Q: What does ML-r2SCAN+rVV10 give for a (100)-oriented LaKAs2S6 surface (space group P21/c, No. 14)?
A: The VBM depth below vacuum is 5.66 eV.

Task: estimate the ML-r2SCAN+rVV10 result for a (02-21)-oriented NdAgS2 surface (space group R-3m, No. 166) (remark: 4f levels left out).
Answer: VBM depth below vacuum 5.42 eV